Surrogate-model predictions

## zinc-blende GaAs, Nb on Ga's site next to interstitial H
ML-predicted HSE06 results
energy gain upon Nb_Ga(0) + H_i(+1) → Nb_Ga–H_i(+1): 0.8 eV

## GeO2 (P42/mnm), migration of interstitial N, rutile, charge +3
estimated r2SCAN results
migration energy: 1.09 eV

## bixbyite In2O3, Al_In-Fe_i complex
surrogate HSE06 results
remark: shallow levels aren't counted
transition level above valence band (+2/+1): 2 eV

## wurtzite ZnO, substitutional Si on the O sublattice paired with Te at an O site
ML-predicted HSE06 results
remark: shallow levels aren't counted
ε(+1/0) referenced to the valence band edge: 1.33 eV

## 4H-SiC (P63mc), P_C-V_C complex
ML-estimated HSE06 results
remark: shallow levels aren't counted
location of ε(0/-1) above the valence band edge: 2.23 eV

## monoclinic ZrO2, first-neighbour pair formed by P occupying one O site and As substituting for Zr
surrogate HSE06 results
remark: shallow levels aren't counted
+6/+4 level, VBM-referenced: 1.7 eV

## TiO2 (P42/mnm), Lu_Ti + V_Ti complex in the -5 charge state, rutile
ML-estimated HSE06 results
activation energy for migration: 2.18 eV

## HfZrO4 (Pc), one Hf atom in an interstitial position paired with one La atom in place of a host Zr atom at nearest-neighbour distance, an ordered alloy
estimated HSE06 results
remark: shallow levels aren't counted
charge transition level (+1/0) below the conduction band minimum: 1.01 eV

## InGaZnO4 (P2/m), Si in place of one O atom paired with Zr in place of one In atom, an ordered alloy
ML-HSE06 results
binding energy evaluated at the conduction band's bottom: 0.86 eV

## α-Al2O3, complex of P in place of one O atom and a Zr atom occupying an Al site
ML-predicted HSE06 results
remark: shallow levels aren't counted
transition level above valence band (+6/+5): 0.33 eV

## monoclinic HfO2, single As atom replacing Hf next to N on the O sublattice
ML-HSE06 results
binding energy of the pair in charge state 0: 1.21 eV

## diamond, Pt at a site normally held by C with the Cr-on-C substitution as its nearest neighbour
estimated HSE06 results
remark: shallow levels aren't counted
transition level above valence band (-1/-2): 4.88 eV

## wurtzite GaN (P63mc), Ti_Ga-K_i complex
estimated HSE06 results
remark: shallow levels aren't counted
thermodynamic +2/+1 level above the valence band: 2.31 eV

## wurtzite AlN, complex of As substituting for N and Zr in place of one Al atom
ML-HSE06 results
binding energy (positive if they attract) (As_N(0) + Zr_Al(-1) → As_N–Zr_Al(-1)): 0.69 eV

## zircon, ZrSiO4, Ga_Si substitutional defect immediately neighbouring W at a site normally held by Zr
surrogate HSE06 results
remark: shallow levels aren't counted
thermodynamic charge transition level (-1/-2) from the valence band: 5.91 eV

## zinc-blende ZnS (F-43m), nearest-neighbor pair of tellurium substituting for sulfur and a lutetium atom occupying a zinc site
surrogate HSE06 results
complex binding energy for total charge 0: 0.22 eV

## quartz (SiO2) (P3221), nearest-neighbour pair of C occupying one O site and the Ca_Si substitutional defect
ML-estimated HSE06 results
remark: shallow levels aren't counted
transition level for +1/0 relative to the VBM: 3.9 eV

## β-Ga2O3 (C2/m), complex of carbon in place of one oxygen atom and iron in place of one gallium atom
ML-predicted HSE06 results
binding energy (positive if they attract) (C_O(+4) + Fe_Ga(0) → C_O–Fe_Ga(+4)): -0.02 eV

## β-Si3N4, interstitial Fe with charge +3
ML-HSE06 results
diffusion barrier: 0.38 eV

## wurtzite BeO, As on O moving with a neighbouring V_O in the +3 charge state
ML-estimated HSE06 results
migration barrier: 2.86 eV

## SiGe, ordered as zinc blende (the real alloy is random), nearest-neighbour configuration of one W atom in place of a host Ge atom and an extra F atom between lattice sites
ML-predicted HSE06 results
binding energy at E_F = mid-gap: 0.99 eV

## silicon, vacancy-mediated B_Si (V_Si partner) carrying total charge +1
ML-predicted HSE06 results
energy barrier for diffusion (excluding formation): 2.19 eV

## bulk hexagonal BN, F on N's site next to Si on B's site
ML-predicted HSE06 results
binding energy of the complex formed via F_N(0) + Si_B(+1) → F_N–Si_B(+1): 2.89 eV

## HfSiO4 (I41/amd), Ga_Si-Nb_Si pair
ML-HSE06 results
binding energy (positive if they attract) (Ga_Si(+1) + Nb_Si(+1) → Ga_Si–Nb_Si(+2)): -0.06 eV